Machine-learning estimates, not calculations

{"compound": "BaMoO₃(111) (Pm3̄m)/BiOI(001) (P4/nmm) interface", "method": "ML-estimated r²SCAN+rVV10", "remark": "this method failed a lab check: work of separation", "work of separation [J m-2]": 1.07}
{"compound": "Pm-3m TiIr3(110) on P63/mcm Hf5Ge3(10-10)", "method": "ML-estimated r²SCAN+rVV10", "work of separation [J m-2]": 5.71}